tetragonal Bi4Ti4O13Se [#82] by ML-r²SCAN+rVV10 => electron effective mass 1.31 electron masses
orthorhombic Ba6Mg3Al8Si6Mo3O42 [#36] by ML-DFT-r2SCAN => electron effective mass 13.6 electron masses
tetragonal GeF2 [#92] by ML-HSE06 with spin-orbit coupling where it matters, over all directions => electron effective mass 1.04 electron masses
rhombohedral Rb6UMo4O18 [#146] by ML-r²SCAN+U => electron effective mass 48 electron masses